README: all listed values are machine-learned estimates of what the stated method would give and should not be cited as calculations or measurements. Some random noise has been added.

For interstitial Sc placed at the Y2Au-on-Si(001) interface (remark: an idealized interface), the minimum segregation energy (interface minus semiconductor interior, at the most favourable site) expected from ML-estimated r2SCAN is about -1.4 eV.
With ML-estimated HSE06, the defect binding energy (pair and separate parts all uncharged, positive means bound) for a complex of interstitial Zr and an extra Nb atom between lattice sites at nearest-neighbour separation in Ge (Fd-3m) is 1.6 eV.
In ML-estimated r2SCAN+rVV10, the relaxed adhesion energy (work per area to split the interface, minimized over which surface keeps the impurity) associated with LiNbO3(11-20) (lithium niobate structure) covered first with 3.7 Mg atoms per square nanometre and then with Pt(111) (remark: this method failed a lab check: a work of adhesion's change between two substrates) is 1.53 J/m².
Based on ML-estimated HSE06, the sequential binding energy (energy with which the preformed neutral cluster holds one further neutral interstitial) for germanium containing one B atom in an interstitial position attached to a vacancy decorated with four Sb on adjacent substitutional sites is estimated at about 2.6 eV.
With ML-estimated HSE06, the pairwise binding energy for one Zr atom in an interstitial position directly beside Cr substituting for Al in Al2O3 (C2/m) (remark: all defects neutral) is about 3.97 eV.
The ML-estimated r2SCAN prediction for the interfacial work of separation (both surfaces relaxed, impurity retained by the one that binds it more strongly) of an overlayer of Ag(111) on Hf-ended aluminium diboride-type HfB2(0001) with C at a coverage of 0.44 ML at the buried interface (remark: not checked against measurements) is 2.2 J/m2.
The ML-estimated r2SCAN+rVV10 functional places the relaxed separation energy per unit area for the Pd(111)-on-polar orthorhombic hafnia-type HfO2(110) interface carrying 2.7e14 H atoms per square centimetre (remark: this method failed a lab check: a work of adhesion's change between two substrates) at 1.4 J/m2.
Applied to the S vacancy adjacent to one As atom in place of a host S atom in bulk 2H-MoS2 (remark: all defects neutral), ML-estimated HSE06 gives the defect-pair binding energy as about 1.0 eV.
We consider the vacancy-dopant cluster Al4V in silicon with the Li interstitial attached (remark: all defects neutral), for which the ML-estimated HSE06 interstitial-to-cluster binding energy is 0.72 eV.
Result for one Bi atom in place of a host Sn atom and one Zr atom in place of a host Sn atom in adjacent positions in the rutile SnO2 lattice, ML-estimated HSE06 level, pair dissociation energy (energy needed to split the neutral pair into isolated neutral defects): about 0.59 eV.
At the ML-estimated HSE06 level, the pairing energy (isolated neutral defects minus neutral pair, positive if bound) for the nearest-neighbour configuration of one N atom in an interstitial position and a single Al atom replacing La in hexagonal La2O3 is 0.8 eV.
ML-estimated r2SCAN film-substrate work of separation (including relaxation, with the impurity remaining on the surface where it is more stable) for Ru(0001) in contact with fluorite-type SrF2(111) across an interface containing 8.7 atoms/nm² of S (remark: not checked against measurements): about 0.1 J/m2.
In the ML-estimated r2SCAN+rVV10 description of an overlayer of W(110) on Y2SiO5(-111) (X2 oxyorthosilicate structure) with an amount of Cr equivalent to 0.73 ML at the buried interface (remark: this method failed a lab check: a work of adhesion's change between two substrates), the relaxed work of separation (impurity left on the energetically preferred surface) is 2.2 J/m2.
Estimated relaxed separation work (lower of the values for leaving the impurity on the film or on the substrate) for the Ga(010)/ThO2(110) (fluorite structure) interface with O at a dose of 7.2e14 cm^-2 (remark: not checked against measurements) (ML-estimated r2SCAN): about 1.1 J/m².
Result for a single Cl atom replacing O directly beside one B atom in an interstitial position in ZnO (P63mc) (remark: all defects neutral), ML-estimated HSE06 level, binding energy: -1.0 eV.
